Crystal; Symmetry; Case; Functional; Remark; Result
YVZn₄; Pbam; -; ML-PBEsol; -; resistivity ρ at 300 K 85 μΩ cm
β-Al₀.₇₅Ga₁.₂₅O₃/β-In₀.₂₅Ga₁.₇₅O₃ heterojunction, pseudomorphic on β-Al₁.₂₅In₀.₂₅Ga₀.₅O₃(001); -; -; an ML model of a dielectric-dependent hybrid with spin–orbit coupling; this method failed a lab check; VBO (β-Al₀.₇₅Ga₁.₂₅O₃ relative to β-In₀.₂₅Ga₁.₇₅O₃) -0.09 eV
FeIr₄; I4/m; (231) surface plane; ML-r²SCAN+rVV10; -; work function Φ 5.00 eV
bilayer Sb2TeSe2; -; -; ML-r²SCAN+rVV10; this method failed a lab check; energy per unit area required to separate the layers 0.311 J m-2
amorphous Sn₀.₇Ge₀.₁₇Mg₀.₁₃O₁.₈₇; -; -; ML-r²SCAN+rVV10; a learned potential made the glass; E 119 GPa
SrZr₄(AsO₄)₆; R-3; Al(Zr); ML-HSE06; further charges may be stable; (0/+) thermodynamic transition level above the valence band edge 0.72 eV
CaB2C6; P6/mmm; -; ML-r²SCAN; -; predicted band gap 0.00 eV
amorphous Si89P9Al2 oxide; -; -; ML-r²SCAN with HSE06's shift; "a learned potential made the glass; this method failed a lab check"; predicted E_Tauc 7.92 eV
amorphous Ge₄₅In₁₄S₁₄Se₂₇; -; -; ML-r²SCAN; a learned potential made the glass; static relative permittivity 24.7
Sc₂FeAuN; P4/mmm; -; ML-r²SCAN; -; bulk modulus 142 GPa
SrMgZnTeO₆; P-1; (001) surface plane, from the bulk band edges; ML-HSE06; -; ionization potential (IP) 6.50 eV
FeCoSe₄O₁₂; P2₁/c; -; ML-r²SCAN+U; -; bulk modulus 40.3 GPa
Gd₂NF₃; Pbcn; -; ML-r²SCAN; without LO-TO splitting; top zone-centre optical mode 627 cm^-1
Co(0001) on B-ended ScB2(11−21) (aluminium diboride structure); -; -; ML-r²SCAN+rVV10; this method failed a lab check; reversible work per unit area to separate the interface into two free surfaces 4.46 J m-2
TaV2C2; R-3m; (0001) surface; ML-r²SCAN; -; E_surf 2.47 J m-2
GeSbBS4; P-1; -; ML-HSE06; -; electronic dielectric constant 6.64